BaAl₂GeO₆ (space group C2/c, #15) | ML-hybrid DFT (HSE06) | estimated bandgap 5.49 eV
Hf₃InCN (space group Cmc2₁, #36) | ML-DFT (r2SCAN) | average linear thermal expansivity at T = 300 K 7.0 ppm/K